At the ML-DFT-r2SCAN level, LaMg2AlTeO8 (C2) (remark: without LO-TO splitting) shows a highest Γ-point phonon frequency of 765 1/cm.
At the ML-r2SCANh level, Sr(N3)2 (Fddd) (remark: without LO-TO splitting) shows a highest Γ-point phonon frequency of 2203 1/cm.